ML estimates for known or invented materials (not first-principles results).

Crystal & Functional & Remark & Result \\
\hline
silicon/Si$_{0.8125}$Ge$_{0.1875}$ grown on Si$_{0.25}$Ge$_{0.75}$(001) & ML-HSE06 + spin-orbit coupling & this method failed a lab check & conduction band lineup (Si$_{0.8125}$Ge$_{0.1875}$ measured from Si) 0.15 eV \\
Al$_{0.875}$Ga$_{0.125}$As$_{0.0625}$Sb$_{0.9375}$/cadmium sulfide grown on InP(110) & ML-HSE06 + spin-orbit coupling & this method failed a lab check & conduction band lineup (CdS measured from Al$_{0.875}$Ga$_{0.125}$As$_{0.0625}$Sb$_{0.9375}$) -0.82 eV \\
gallium arsenide/In$_{0.3125}$Al$_{0.6875}$As$_{0.5}$P$_{0.5}$ grown on In$_{0.4375}$Ga$_{0.5625}$As(110) & ML-HSE06 + spin-orbit coupling & this method failed a lab check & conduction band lineup (In$_{0.3125}$Al$_{0.6875}$As$_{0.5}$P$_{0.5}$ measured from GaAs) 0.62 eV \\
MgS$_{0.125}$Se$_{0.0625}$Te$_{0.8125}$/MgSe$_{0.625}$Te$_{0.375}$ grown on MgS$_{0.25}$Te$_{0.75}$(001) & ML-HSE06 + spin-orbit coupling & this method failed a lab check & conduction band lineup (MgSe$_{0.625}$Te$_{0.375}$ measured from MgS$_{0.125}$Se$_{0.0625}$Te$_{0.8125}$) -0.27 eV \\
In$_{0.125}$Ga$_{0.875}$As/silicon grown on GaAs(110) & ML-HSE06 + spin-orbit coupling & this method failed a lab check & conduction band lineup (Si measured from In$_{0.125}$Ga$_{0.875}$As) -0.28 eV \\
MgS0.5Se0.5/Al0.375Ga0.625As0.625Sb0.375 on In0.5Ga0.5As(110) & ML-HSE06 + spin-orbit coupling & this method failed a lab check & conduction band lineup (Al$_{0.375}$Ga$_{0.625}$As$_{0.625}$Sb$_{0.375}$ measured from MgS$_{0.5}$Se$_{0.5}$) -0.16 eV \\
ZnSe0.25Te0.75/In0.9375Ga0.0625As0.5P0.5 on GaSb(001) & ML-HSE06 + spin-orbit coupling & this method failed a lab check & conduction band lineup (In$_{0.9375}$Ga$_{0.0625}$As$_{0.5}$P$_{0.5}$ measured from ZnSe$_{0.25}$Te$_{0.75}$) -1.02 eV \\
GaAs$_{0.25}$Sb$_{0.75}$/GaP$_{0.9375}$Sb$_{0.0625}$ grown on GaAs(110) & ML-HSE06 + spin-orbit coupling & this method failed a lab check & conduction band lineup (GaP$_{0.9375}$Sb$_{0.0625}$ measured from GaAs$_{0.25}$Sb$_{0.75}$) 0.22 eV \\